Q: What does ML-r²SCAN+rVV10 give for Sn-ended orthorhombic perovskite-structured CaSnO$_{3}$(010) covered by Re(0001) (remark: this method failed a lab check)?
A: The work of separation is 2.5 J/m².

Q: What does ML-r²SCAN+rVV10 give for Rh(001) on B2O3(01−11) (trigonal boria structure) (remark: this method failed a lab check)?
A: The work of separation is 0.6 J/m².

Q: What does ML-r²SCAN+rVV10 give for Au(001) on Li3PO4(110) (lithiophosphate structure) (remark: this method failed a lab check)?
A: The work of separation is 0.5 J/m².

Q: What does ML-r²SCAN+rVV10 give for wurtzite-structured AlN(10$\bar{1}$0) covered by Y(0001) (remark: this method failed a lab check)?
A: The work of separation is 2.5 J/m².

Q: What does ML-r²SCAN+rVV10 give for In$_{2}$O$_{3}$(110) (bixbyite type) covered by Bi(0001) (remark: this method failed a lab check)?
A: The work of separation is 0.7 J/m².

Q: What does ML-r²SCAN+rVV10 give for anti-CdI2-structured Ta$_{2}$C(0001) covered by Al(001) (remark: this method failed a lab check)?
A: The work of separation is 4.2 J/m².

Task: estimate the ML-r²SCAN+rVV10 result for C-ended ζ-Fe2N-structured W$_{2}$C(110) covered by CoAl(110) (remark: this method failed a lab check).
Answer: work of separation 3.3 J/m²

Q: What does ML-r²SCAN+rVV10 give for TiN(001) on TeO2(100) (paratellurite structure) (remark: this method failed a lab check)?
A: The work of separation is 1.4 J/m².